A fitted model's guesses for known or invented materials (not calculations):

| formula | space group | theory | remark | highest-frequency Γ mode without LO–TO splitting [cm-1] |
|---|---|---|---|---|
| YPtSe | P6_3/mmc | ML-r2SCAN | without LO-TO splitting | 204 |
| Rb3La3US8 | R-3m | ML-r2SCAN+rVV10 | without LO-TO splitting | 279 |